Surrogate-model predictions

| formula | symmetry | system | method | remark | result |
|---|---|---|---|---|---|
| 4H-SiC | - | As_Si-Sr_C pair | ML-estimated HSE06 | - | binding energy of the complex formed via As_Si(+1) + Sr_C(0) → As_Si–Sr_C(+1) 1.06 eV |
| monoclinic HfO2 | P21/c | F on O's site next to interstitial Cr | ML-HSE06 | shallow levels aren't counted | E(+1/0) − E_VBM 4.51 eV |
| monoclinic ZrO2 | P21/c | Ta on Zr's site next to Ti on Zr's site | ML-HSE06 | - | fixed-charge binding energy for Ta_Zr(+1) + Ti_Zr(0) → Ta_Zr–Ti_Zr(+1) 0.08 eV |
| Al2O3 | R-3c | Cu substituting Al and migrating via a Al vacancy in charge state -5, corundum | estimated r2SCAN | - | migration barrier 2.26 eV |